Crystal	Theory	Remark	Result
BaSn$_{0.25}$Ti$_{0.75}$O$_{3}$/SrSnO$_{3}$, strained to K$_{0.5}$Na$_{0.5}$TaO$_{3}$ (001)	an ML model of a dielectric-dependent hybrid+SOC	this method failed a lab check	band offset VBM(BaSn$_{0.25}$Ti$_{0.75}$O$_{3}$) − VBM(SrSnO$_{3}$) 0.7 eV
LaAl$_{0.75}$Sc$_{0.25}$O$_{3}$/NaNb$_{0.5}$Sb$_{0.5}$O$_{3}$, strained to KNbO$_{3}$ (001)	an ML model of a dielectric-dependent hybrid+SOC	this method failed a lab check	band offset VBM(LaAl$_{0.75}$Sc$_{0.25}$O$_{3}$) − VBM(NaNb$_{0.5}$Sb$_{0.5}$O$_{3}$) 0.3 eV
YInO$_{3}$/Ba$_{0.5}$Sr$_{0.5}$ZrO$_{3}$, strained to K$_{0.5}$Na$_{0.5}$TaO$_{3}$ (001)	an ML model of a dielectric-dependent hybrid+SOC	this method failed a lab check	band offset VBM(YInO$_{3}$) − VBM(Ba$_{0.5}$Sr$_{0.5}$ZrO$_{3}$) 0.6 eV
β-In$_{0.5}$Ga$_{1.5}$O$_{3}$/β-Al$_{0.25}$In$_{0.5}$Ga$_{1.25}$O$_{3}$, strained to β-Al$_{0.25}$In$_{0.25}$Ga$_{1.5}$O$_{3}$ (001)	an ML model of a dielectric-dependent hybrid+SOC	this method failed a lab check	band offset VBM(β-In$_{0.5}$Ga$_{1.5}$O$_{3}$) − VBM(β-Al$_{0.25}$In$_{0.5}$Ga$_{1.25}$O$_{3}$) -0.1 eV
K$_{0.5}$Ag$_{0.5}$TaO$_{3}$/Sr$_{0.5}$Pb$_{0.5}$Zr$_{0.5}$Sn$_{0.5}$O$_{3}$, strained to SrTiO$_{3}$ (001)	an ML model of a dielectric-dependent hybrid+SOC	this method failed a lab check	band offset VBM(K$_{0.5}$Ag$_{0.5}$TaO$_{3}$) − VBM(Sr$_{0.5}$Pb$_{0.5}$Zr$_{0.5}$Sn$_{0.5}$O$_{3}$) -0.6 eV
β-AlIn$_{0.25}$Ga$_{0.75}$O$_{3}$/β-Al$_{0.25}$In$_{0.5}$Ga$_{1.25}$O$_{3}$, strained to β-Ga$_{2}$O$_{3}$ (010)	an ML model of a dielectric-dependent hybrid+SOC	this method failed a lab check	band offset VBM(β-AlIn$_{0.25}$Ga$_{0.75}$O$_{3}$) − VBM(β-Al$_{0.25}$In$_{0.5}$Ga$_{1.25}$O$_{3}$) -0.2 eV
KTa$_{0.25}$Sb$_{0.75}$O$_{3}$/PbTiO$_{3}$, strained to Sr$_{0.5}$Pb$_{0.5}$Zr$_{0.25}$Ge$_{0.75}$O$_{3}$ (001)	an ML model of a dielectric-dependent hybrid+SOC	this method failed a lab check	band offset VBM(KTa$_{0.25}$Sb$_{0.75}$O$_{3}$) − VBM(PbTiO$_{3}$) -1.8 eV
LaScO3/LaGa0.5Y0.5O3 on PbSnO3(001)	an ML model of a dielectric-dependent hybrid+SOC	this method failed a lab check	band offset VBM(LaScO$_{3}$) − VBM(LaGa$_{0.5}$Y$_{0.5}$O$_{3}$) 0.0 eV
LaSc$_{0.25}$Y$_{0.75}$O$_{3}$/AgTa$_{0.25}$Nb$_{0.75}$O$_{3}$, strained to SrTiO$_{3}$ (001)	an ML model of a dielectric-dependent hybrid+SOC	this method failed a lab check	band offset VBM(LaSc$_{0.25}$Y$_{0.75}$O$_{3}$) − VBM(AgTa$_{0.25}$Nb$_{0.75}$O$_{3}$) -0.8 eV
SrZr$_{0.5}$Sn$_{0.5}$O$_{3}$/KNbO$_{3}$, strained to NaTaO$_{3}$ (001)	an ML model of a dielectric-dependent hybrid+SOC	this method failed a lab check	band offset VBM(SrZr$_{0.5}$Sn$_{0.5}$O$_{3}$) − VBM(KNbO$_{3}$) -0.5 eV
PbTiO$_{3}$/BaTiO$_{3}$, strained to LaScO$_{3}$ (001)	an ML model of a dielectric-dependent hybrid+SOC	this method failed a lab check	band offset VBM(PbTiO$_{3}$) − VBM(BaTiO$_{3}$) 0.8 eV
β-Al1.5In0.25Ga0.25O3/β-Al0.5In0.25Ga1.25O3 on β-Ga2O3(010)	an ML model of a dielectric-dependent hybrid+SOC	this method failed a lab check	band offset VBM(β-Al$_{1.5}$In$_{0.25}$Ga$_{0.25}$O$_{3}$) − VBM(β-Al$_{0.5}$In$_{0.25}$Ga$_{1.25}$O$_{3}$) -0.3 eV